Approximate values from a learned model for materials that may not exist:

Crystal & Space group & Theory & Electron effective mass in the ab plane [mₑ] \\
\hline
tetragonal AlPaV2O8 & I-4 & ML-DFT-r2SCAN & 7.7 \\